Values estimated by a neural network (not calculations)

ML-r2SCAN+rVV10 run on Al₂AsP (I4̄2d) finished: mean lattice thermal conductivity with one isotope of each element at 300 K by the Boltzmann equation in r2SCAN = 52 W/(m K)
ML-r²SCAN run on KSrPO4 (Pnma), at 300 K finished: isotopically pure lattice thermal conductivity = 1.48 W/(m K)
ML-r²SCAN run on PbGe₂O₆ (C2/m) finished: mean lattice thermal conductivity with one isotope of each element at 300 K by the Boltzmann equation in r2SCAN = 16.1 W/(m K)
ML-r2SCAN+U run on PdMn₂O₄ (P6₃), calculated at 300 K finished: isotopically pure lattice thermal conductivity = 9.3 W/(m K)
ML-r²SCAN run on BaHfH₆ (P2/c), calculated at 300 K finished: isotopically pure lattice thermal conductivity = 4.4 W/(m K)
ML-r2SCAN+rVV10 run on Mg7Al8NiO20 (P-1) finished: mean lattice thermal conductivity with one isotope of each element at 300 K by the Boltzmann equation in r2SCAN = 22.2 W/(m K)
ML-r²SCAN run on WMo2Te2Se4 (P3m1), at 300 K finished: isotopically pure lattice thermal conductivity = 26.2 W/(m K)
ML-r2SCAN+rVV10 run on Ba4Ra3Ca7Mg3P12 (P312), at 300 K finished: isotopically pure lattice thermal conductivity = 1.55 W/(m K)